NiSbTe (Pmn2_1)
functional: ML-DFT-r2SCAN
ε_2 at 2 eV excluding the intraband (Drude) term: 25.5

La2ZrPt (P4/mmm)
functional: ML-DFT-r2SCAN
ε_2 at 2 eV excluding the intraband (Drude) term: 20.7

Ca2Pd4SnGa3 (P-4m2)
functional: ML-DFT-r2SCAN
ε_2 at 2 eV excluding the intraband (Drude) term: 10.3

Sc2PdZn (Fm-3m)
functional: ML-DFT-r2SCAN
ε_2 at 2 eV excluding the intraband (Drude) term: 5.77

Y4SnAsS2 (P2/m)
functional: ML-DFT-r2SCAN
ε_2 at 2 eV excluding the intraband (Drude) term: 8.4

Ca3Pt11 (Immm)
functional: ML-DFT-r2SCAN
ε_2 at 2 eV excluding the intraband (Drude) term: 21.2

Mn3IrC (Pm-3m)
functional: ML-DFT-r2SCAN
ε_2 at 2 eV excluding the intraband (Drude) term: 25.1

Sr3ScTl2O9 (P-3m1)
functional: ML-DFT-r2SCAN
ε_2 at 2 eV excluding the intraband (Drude) term: 0.509

CaY2Ni2 (P4/mbm)
functional: ML-DFT-r2SCAN
ε_2 at 2 eV excluding the intraband (Drude) term: 17.7

Sr2La4Ir2Rh3Pb3 (I4/mcm)
functional: ML-DFT-r2SCAN
ε_2 at 2 eV excluding the intraband (Drude) term: 17.5

BaNi5 (P6/mmm)
functional: ML-DFT-r2SCAN
ε_2 at 2 eV excluding the intraband (Drude) term: 19.5

La2Pd4AuSn3 (P-4m2)
functional: ML-DFT-r2SCAN
ε_2 at 2 eV excluding the intraband (Drude) term: 11.3